These calculated values have been blurred a little, so none is exact

{"compound": "hexagonal BN", "space_group": "P6₃/mmc", "system": "Hf diffusing interstitially, +2 charge state, unpaired electrons: 2", "method": "approximate hybrid DFT (HSE06)", "2D migration barrier in the (0 0 1) plane [eV]": 1.18}
{"compound": "zinc blende ZnS", "space_group": "F4̄3m", "system": "diffusion of Zn-site Cu via Zn vacancies, -2 charge state, unpaired electrons: 1", "method": "approximate hybrid DFT (HSE06)", "migration barrier for 3D diffusion [eV]": 1.37}
{"compound": "Al2O3", "space_group": "R-3c", "system": "As migration by the interstitial mechanism, corundum, charge -1", "method": "approximate DFT (r2SCAN)", "migration barrier for 3D diffusion [eV]": 1.29}
{"compound": "α-quartz GeO₂", "space_group": "P3₁21", "system": "Ga diffusing interstitially, +3 charge state", "method": "approximate hybrid DFT (HSE06)", "migration barrier along [0 0 1] [eV]": 0.71}
{"compound": "zinc blende GaAs", "space_group": "F4̄3m", "system": "Co diffusing interstitially, +1 charge state, unpaired electrons: 2", "method": "approximate DFT (r2SCAN)", "remark": "The search reached its limit of time before it had tried every likely hop, so a lower path is likelier than usual", "migration barrier for 3D diffusion [eV]": 0.45}
{"compound": "bcc Mo", "space_group": "Im3̄m", "system": "diffusion of Mo-site Pt via Mo vacancies", "method": "approximate DFT (r2SCAN)", "migration barrier for 3D diffusion [eV]": 1.03}
{"compound": "ordered ferroelectric HfZrO₄", "space_group": "Pc", "system": "As diffusing interstitially, +5 charge state", "method": "approximate DFT (r2SCAN)", "migration barrier along [1 0 0] [eV]": 2.54}
{"compound": "bulk 2H-WSe₂", "space_group": "P6₃/mmc", "system": "Sb diffusing interstitially, neutral, unpaired electrons: 1", "method": "approximate DFT (r2SCAN)", "remark": "r2SCAN's barrier changed by -0.13 eV from the smaller supercell to the larger, so it may not be converged in the cell's size", "2D migration barrier in the (0 0 1) plane [eV]": 0.41}
{"compound": "GaN", "space_group": "P63mc", "system": "Na migration by the interstitial mechanism, wurtzite, charge +1", "method": "approximate DFT (r2SCAN)", "migration barrier along [0 0 1] [eV]": 2.55}
{"compound": "rock salt ZrN", "space_group": "Fm3̄m", "system": "diffusion of Zr-site Ag via Zr vacancies", "method": "approximate DFT (r2SCAN)", "migration barrier for 3D diffusion [eV]": 3.17}
{"compound": "tetragonal ZrO₂", "space_group": "P4₂/nmc", "system": "diffusion of O-site F via O vacancies, +1 charge state", "method": "approximate hybrid DFT (HSE06)", "remark": "At the highest saddle the closed shell isn't the lowest electronic state", "2D migration barrier in the (0 0 1) plane [eV]": 1.49}
{"compound": "ordered zinc blende InGaAs₂", "space_group": "P4̄m2", "system": "Ge diffusing interstitially, +2 charge state", "method": "approximate hybrid DFT (HSE06)", "2D migration barrier in the (0 0 1) plane [eV]": 0.65}